Estimated by a model fitted to DFT

wurtzite aluminium nitride (space group No. 186), interstitial tantalum diffusion, neutral charge state; estimated DFT-r2SCAN; migration barrier 1.66 eV